# Approximate values from a learned model for real and hypothetical materials (not simulated directly)

Formula & Symmetry & Method & Fermi-level density of states [per eV per atom] \\
\hline
Ni3GaSn2 & P6/mmm & ML-DFT-PBEsol & 0.459 \\